Crystal, Space group, System, Method, Remark, Result
Cs2Pb2USe6, C2/m, -, ML-HSE06, -, optical permittivity ε_opt 6.31
Ca on GaN(0001), -, -, ML-r²SCAN, -, interface energy per unit area -0.08 J/m2
orthorhombic In2ZnBi, "Pmma, no. 51", -, ML-r²SCAN, -, plasma frequency ωp 6.74 eV
V(110) on Zr-ended SrZrO3(101) (orthorhombic perovskite structure), -, -, ML-r2SCAN+rVV10 with HSE06 band edges, -, Schottky barrier to the conduction band 1.25 eV
monoclinic Tl2MgUSe4, "P2/m, no. 10", "Al interstitial (Al(i)), in the growth limit that most favours this defect", ML-r2SCAN+rVV10 with HSE06 band edges, further charges may be stable, defect formation energy at mid-gap 1.70 eV
"melt-quenched amorphous Ga–Ge–Sb–Se (15 at.% Ga, 7 at.% Ge, 26 at.% Sb and 52 at.% Se)", -, -, ML-HSE06, a learned potential made the glass, predicted band gap excluding tail states 1.84 eV
monoclinic Pr5As2O10Cl, "C2/m, no. 12", -, ML-r²SCAN, without LO-TO splitting, highest optical phonon frequency at Γ 750 cm⁻¹
orthorhombic Mg3Se2O(100) surface, "Cmc21, no. 36", -, ML-r2SCAN+rVV10, -, ionization potential 6.21 eV